Estimated by a model fitted to DFT

| formula | space group | case | theory | result |
|---|---|---|---|---|
| wurtzite AlN | - | +1 state of interstitial Mo atoms | estimated HSE06 | hopping barrier for long-range diffusion 2.04 eV |
| SiC | - | Zr_C–V_C pair carrying total charge +1, 4H | ML-r2SCAN | rate-limiting migration barrier 4.82 eV |
| CaF2 | Fm-3m | interstitial Ta with charge +5, fluorite-type | ML-HSE06 | energy barrier for diffusion (excluding formation) 3.17 eV |
| α-quartz SiO2 | - | Fe interstitial, q = 0 | ML-r2SCAN | rate-limiting migration barrier 0.27 eV |
| zinc-blende GaSb | - | Re_int in charge state +1 | ML-predicted r2SCAN | migration enthalpy 1.1 eV |
| BAs | - | Pd on interstitial sites [0], zinc-blende | surrogate r2SCAN | energy barrier for diffusion (excluding formation) 1.04 eV |
| Cu | Fm-3m | N on the Cu site paired with a Cu vacancy, fcc | ML-estimated r2SCAN | activation energy for migration 1.13 eV |
| TiO<sub>2</sub> | P4<sub>2</sub>/mnm | diffusion of interstitial vanadium, rutile, charge state +2 | ML-r2SCAN | migration barrier 1.58 eV |
| silicon | - | interstitial W atoms [-1] | surrogate r2SCAN | kinetic barrier to long-range diffusion 1.51 eV |
| tetragonal ZrO2 | - | Hf interstitial in charge state +4 | ML-HSE06 | long-range migration barrier 2.77 eV |
| Al2O3 | C2/m | I_O bound to a nearest-neighbour O vacancy in the +3 charge state, θ-phase | ML-predicted r2SCAN | migration barrier 2.69 eV |
| TiC | Fm-3m | substitutional Sb on the C sublattice diffusing with a C vacancy, rock-salt | estimated r2SCAN | activation energy for migration 5.38 eV |